rhombohedral ThAlFe2ReTc3 in R-3m, No. 166 / ML-DFT-r2SCAN / free-carrier plasma frequency 2.48 eV